Estimated by a model fitted to DFT

| compound | theory | remark | result |
|---|---|---|---|
| W-ended W2B(001) (CuAl2 type) with a Cu(111) overlayer | surrogate r²SCAN+rVV10 | this method has passed no lab check, and failed one on pairs that react | work of interfacial separation per unit area 4.4 J/m² |
| RuAl(110) deposited on Ti5Si3(10-10) | surrogate r²SCAN+rVV10 | - | interface separation energy 5 J/m² |
| Pm-3m CoAl(110) on I222 Ag2BaSnSe4(010) | surrogate r²SCAN+rVV10 | this method failed a lab check: work of separation | interface separation energy 1.7 J/m² |
| MgH2(100) deposited on GaO2H(100) | surrogate r²SCAN+rVV10 | - | interface separation energy 1.6 J/m² |
| GeSe(100) deposited on KAuO2(001) | surrogate r²SCAN+rVV10 | - | interface separation energy 0.3 J/m² |
| ScPtSb(110) deposited on AuI(001) | surrogate r²SCAN+rVV10 | - | interface separation energy 0.6 J/m² |
| RhSi(001) (FeSi type) with a NiAl(110) overlayer | surrogate r²SCAN+rVV10 | this method has passed no lab check, and failed one on pairs that react | work of interfacial separation per unit area 3 J/m² |
| SrO(110) (rock salt type) with an Al(001) overlayer | surrogate r²SCAN+rVV10 | this method failed a lab check: a work of adhesion's change between two substrates | work of interfacial separation per unit area 1.6 J/m² |
| Hf5Si3(10-10) deposited on Hf5Te4(110) | surrogate r²SCAN+rVV10 | - | interface separation energy 2.3 J/m² |
| P63/mmc Ti2AlC(0001) on P-3m1 Pr2O2S(0001) | surrogate r²SCAN+rVV10 | this method failed a lab check: work of separation | interface separation energy 2.1 J/m² |
| HfSi2(010) deposited on Cd2GeAs4(001) | surrogate r²SCAN+rVV10 | this method failed a lab check: work of separation | interface separation energy 1.9 J/m² |
| Fe3Al2Si4(001) deposited on Mg2NF(101) | surrogate r²SCAN+rVV10 | this method failed a lab check: work of separation | interface separation energy 1.5 J/m² |
| MnPt(001) deposited on Al5C3N(0001) | surrogate r²SCAN+rVV10 | this method failed a lab check: work of separation | interface separation energy 1.9 J/m² |
| P4/nmm AgLaOS(102) on Fm-3m LiF(100) | surrogate r²SCAN+rVV10 | - | interface separation energy 0.5 J/m² |
| Mo2N(101) deposited on FePt(101) | surrogate r²SCAN+rVV10 | - | interface separation energy 4.2 J/m² |
| LaAlO3(10−10) (rhombohedral perovskite type) with a Zn(0001) overlayer | surrogate r²SCAN+rVV10 | this method failed a lab check: a work of adhesion's change between two substrates | work of interfacial separation per unit area 0.7 J/m² |
| Re(0001) deposited on Hf2S(10-12) | surrogate r²SCAN+rVV10 | - | interface separation energy 4.1 J/m² |
| Im-3m Na(110) on C2/m TaAs2(20-1) | surrogate r²SCAN+rVV10 | - | interface separation energy 1.4 J/m² |
| MgAs4(100) deposited on KTaO3(110) | surrogate r²SCAN+rVV10 | - | interface separation energy 0.8 J/m² |
| R-3 Pd20Te7(11-20) on C2/m Al2O3(100) | surrogate r²SCAN+rVV10 | this method failed a lab check: work of separation | interface separation energy 0.6 J/m² |
| As(0001) deposited on RuAl2(111) | surrogate r²SCAN+rVV10 | this method failed a lab check: work of separation | interface separation energy 1.3 J/m² |
| IrGe(101) deposited on TiSb2(101) | surrogate r²SCAN+rVV10 | - | interface separation energy 2.1 J/m² |
| YTaO4(010) (M′-fergusonite type) with a CuPd(110) overlayer | surrogate r²SCAN+rVV10 | this method failed a lab check: a work of adhesion's change between two substrates | work of interfacial separation per unit area 1 J/m² |
| P4/mmm TaRu(101) on Fm-3m Ca(100) | surrogate r²SCAN+rVV10 | - | interface separation energy 2.2 J/m² |